Surrogate-model predictions for real and hypothetical materials.

When Sr2Pt8P in Cmcm is calculated with ML-r2SCAN, the elastic constant C11 is 242 GPa.
We ran ML-r2SCAN on SrMgGa2Si in Imm2, No. 44 and found that its elastic constant C11 is 102 GPa.